# Properties predicted by machine learning for materials that may not exist (not first-principles results)

With ML-r2SCAN meta-GGA, we obtain for tetragonal Sr24Zr3TcO31F (P4mm) a G of 54 GPa.

Calculations on Si and Ni on each other's sites in orthorhombic Mg2Ni3Si2 (Pmma) (charge: 0) with ML-r2SCAN meta-GGA yield a ΔE for site exchange of a nearby atom pair of 1.49 eV.

Calculations on a-BBaSiOx (B:Ba:Si = 59:23:18) with ML-r²SCAN with HSE06's shift (remark: a learned potential made the glass; this method failed a lab check) yield an estimated optical band gap E_g from the Tauc plot of 6.67 eV.

With ML-r2SCAN meta-GGA, we obtain for Au3RhLa2 (Pmmn) a G of 20.0 GPa.

With ML-RPBE, we obtain for the (112) surface of tetragonal DyNiSb2 (P4/nmm) an energy of oxygen adsorption with the revised Perdew–Burke–Ernzerhof (RPBE) functional of -0.67 eV.

Calculations on N on O's site in Li2ScIO6 (R3) with ML-HSE06 hybrid DFT (remark: further charges may be stable) yield a transition level ε(0/-1) measured from the VBM of 2.72 eV.

With ML-r2SCAN meta-GGA, we obtain for cubic Ca6Mn3NiPd18W3 (Fm-3m) a room-temperature resistivity of 48 uOhm cm.

Calculations on rhombohedral Ba3Sb2O8 (R-3m) with ML-r2SCAN meta-GGA yield an isotropic average of the lattice thermal conductivity tensor at room temperature without isotopic disorder (phonon Boltzmann equation, r2SCAN meta-GGA) of 0.93 W/m-K.